Approximate values from a learned model.

[an ML model of the study of adsorption in HSE06 (starting from r²SCAN's structures)] IrOs2Te6(121) surface in Pbca, No. 61: ΔE_N* (HSE06) = 0.98 eV